ML-r2SCAN+rVV10 gives Sr₃ZrSe₅ (P2₁/c) (remark: without LO-TO splitting) a highest-frequency Γ mode without LO–TO splitting of 245 cm^-1. ML-r2SCAN+rVV10 gives ordered Cd₀.₂Zn₀.₈Te (P3m1) (remark: without LO-TO splitting) a highest-frequency Γ mode without LO–TO splitting of 208 cm^-1. ML-r2SCAN+rVV10 gives La6AsTe5 (C2/m) (remark: without LO-TO splitting) a highest-frequency Γ mode without LO–TO splitting of 173 cm^-1. ML-DFT-HSE06 gives Ca₂YbRuO₆ (P2₁/c) (remark: without LO-TO splitting) a highest-frequency Γ mode without LO–TO splitting of 739 cm^-1.